Crystal	Symmetry	Theory	R2SCAN gap with the coupling [eV]
BaSrSiO4	P2_1/m, no. 11	ML-r2SCAN + spin-orbit coupling	5.30
Tl2AgIF8	Immm	ML-r2SCAN + spin-orbit coupling	1.21